Machine-learning estimates, not calculations

We ran ML-HSE06 on Ni at an interstitial site next to the N-on-O substitution in wurtzite BeO (P63mc) and found that its neutral complex dissociation energy is 3.79 eV.
When La occupying one Sn site adjacent to Cl on the O sublattice in tetragonal SnO is calculated with ML-predicted HSE06, the binding energy evaluated at the valence band's top is -0.15 eV.
We ran ML-HSE06 on the Ti_Al-Na_i complex in θ-Al2O3 and found that its Fermi-level-dependent binding energy at the conduction band's bottom is 0.66 eV.
We ran ML-HSE06 on a nearest-neighbor pair of a vacancy on the silicon site and a carbon atom occupying an oxygen site in low quartz (SiO2) and found that its defect-pair binding energy for C_O(0) + v_Si(-1) → C_O–v_Si(-1) is 6.52 eV.
When a nearest-neighbor pair of substitutional Li on the Zn sublattice and C at an O site in wurtzite ZnO (P63mc) is calculated with estimated HSE06, the binding energy (Fermi level at mid-gap) is 0.76 eV.
When boron replacing a zirconium atom next to barium substituting for zirconium in monoclinic ZrO2 is calculated with ML-predicted HSE06, the binding energy of the pair in charge state -3 is 0.89 eV.
We ran ML-estimated HSE06 on a complex of Lu in place of one Hf atom and substitutional P on the O sublattice in m-HfO2 and found that its complex binding energy, Lu_Hf(-1) + P_O(+5) → Lu_Hf–P_O(+4) is 1.49 eV.
We ran ML-estimated HSE06 on Al on Ti's site next to Br on O's site in rutile TiO2 (P42/mnm) and found that its binding energy of the 0 complex is 0.35 eV.